Rough figures, taken from calculations and perturbed at random

approximate HSE06 predicts that a vacancy–H defect pair (V_Ge–H_i) in zinc blende Si0.5Ge0.5 (alloy in an ordered configuration) (remark: v_Ge–H_i(-1) can rearrange into a lower defect; v_Ge–H_i(-2) can rearrange into a lower defect) has a (1-/2-) defect level above the top of the valence band of 0.98 eV.
approximate HSE06 predicts that a beryllium divacancy (VBe–VBe) in wurtzite BeO [P6_3mc] (remark: v_Be–v_Be(-3) may not be converged; v_Be–v_Be can rearrange into a lower defect) has a (2-/3-) defect level above the top of the valence band of 2.69 eV.
approximate HSE06 predicts that a Ge–Cl defect pair (Ge_Si–Cl_i) in Si-I (remark: at or just beyond a band edge in HSE06) has a (0/1-) defect level above the top of the valence band of 1.87 eV.
approximate HSE06 gives a Mg–Mg defect pair (MgSi–MgSi) in alpha-quartz SiO2 [P3_221] (remark: Mg_Si–Mg_Si(-3) may not be converged; Mg_Si–Mg_Si(-4) may not be converged; Mg_Si–Mg_Si can rearrange into a lower defect) a (3-/4-) defect level above the top of the valence band of 5.35 eV.
approximate HSE06 predicts that a C–Mg defect pair (CO–MgHf) in monoclinic HfO2 [P2_1/c] has a (2+/1+) defect level above the top of the valence band of 3.19 eV.
approximate HSE06 gives Ge on Al's site next to interstitial O in α-Al2O3 [R-3c] a (1+/1-) defect level above the top of the valence band of 3.54 eV.
approximate HSE06 gives a Mg–Si defect pair (MgSc–SiSc) in bixbyite Sc2O3 a (1+/0) defect level above the top of the valence band of 0.97 eV.
approximate HSE06 gives an Al–H defect pair (Al_Zr–H_i) in monoclinic ZrO2 [P2_1/c] (remark: the host may rearrange around Al_Zr–H_i(+2)) a (2+/1+) defect level above the top of the valence band of -0.14 eV.
approximate HSE06 gives Be on Ga's site next to Zn on Ga's site in CuAu-I ordered InGaAs2 [P-4m2] (an ordered alloy) (remark: at or just beyond a band edge in HSE06) a (0/2-) defect level above the top of the valence band of -0.02 eV.
approximate HSE06 gives an As–N defect pair (AsGe–NO) in rutile GeO2 [P4_2/mnm] a (1+/0) defect level above the top of the valence band of 1.74 eV.
approximate HSE06 gives a lanthanum–oxygen divacancy (VLa–VO) in rhombohedral AlLaO3 a (1-/2-) defect level above the top of the valence band of 4.41 eV.
approximate HSE06 gives a Li–vacancy defect pair (LiGa–VO) in beta-Ga2O3 [C2/m] a (1+/0) defect level above the top of the valence band of 1.32 eV.
approximate HSE06 gives a Zn–vacancy defect pair (ZnAl–VAl) in wurtzite AlN [P6_3mc] (remark: Zn_Al–v_Al can rearrange into a lower defect) a (2-/3-) defect level above the top of the valence band of 3.3 eV.
approximate HSE06 gives Ca on Y's site next to a vacancy of Y in cubic Y2O3 [Ia-3] (remark: the host may rearrange around Ca_Y–v_Y(-1)) a (1-/3-) defect level above the top of the valence band of 2.22 eV.
approximate HSE06 predicts that a vacancy of O next to a vacancy of Si in Si2N2O [Cmc21] (remark: v_O–v_Si(-3) may not be converged) has a (2-/3-) defect level above the top of the valence band of 4.19 eV.
approximate HSE06 gives a F–vacancy defect pair (FO–VZr) in ordered Hf0.5Zr0.5O2 [Pc] (alloy in an ordered configuration) (remark: F_O–v_Zr(+1) can rearrange into a lower defect; the host may rearrange around F_O–v_Zr(+1); the host may rearrange around F_O–v_Zr(0); F_O–v_Zr can rearrange into a lower defect) a (1+/0) defect level above the top of the valence band of 1.25 eV.
approximate HSE06 predicts that a Cl–vacancy defect pair (ClC–VC) in 4H-SiC (remark: Cl_C–v_C(+1) has rearranged away from the named sites) has a (2+/1+) defect level above the top of the valence band of 0.95 eV.
approximate HSE06 predicts that a F–O defect pair (FN–ON) in α-GaN has a (3+/1+) defect level above the top of the valence band of 1.76 eV.
approximate HSE06 gives S on P's site next to S on P's site in zinc-blende GaP [F-43m] (remark: the host may rearrange around S_P–S_P(0)) a (2+/0) defect level above the top of the valence band of 1.77 eV.
approximate HSE06 gives a N–Sn defect pair (NO–SnIn) in c-In2O3 a (1+/0) defect level above the top of the valence band of 1.43 eV.
approximate HSE06 gives a C–C defect pair (CN–CN) in cubic BN a (1-/2-) defect level above the top of the valence band of 2.46 eV.
approximate HSE06 predicts that an Al–Mg defect pair (AlSi–MgSi) in β-Si3N4 [P6_3/m] has a (0/1-) defect level above the top of the valence band of 0.63 eV.
approximate HSE06 gives a N–Y defect pair (NO–YZr) in zircon (ZrSiO4) a (0/1-) defect level above the top of the valence band of 1.73 eV.
approximate HSE06 predicts that an Al–F defect pair (AlTi–FO) in rutile (TiO2) (remark: sensitive to the host's soft mode) has a (1+/0) defect level above the top of the valence band of 0.13 eV.
approximate HSE06 predicts that N on O's site next to Si on La's site in hexagonal La2O3 [P-3m1] has a (3+/2+) defect level above the top of the valence band of 1.89 eV.
approximate HSE06 gives a Ga–Ga defect pair (GaMg–GaMg) in rock salt MgO a (2+/0) defect level above the top of the valence band of 5 eV.
approximate HSE06 predicts that a N–Y defect pair (NO–YHf) in zircon-type HfSiO4 (remark: the host may rearrange around N_O–Y_Hf(+1)) has a (1+/0) defect level above the top of the valence band of 1.08 eV.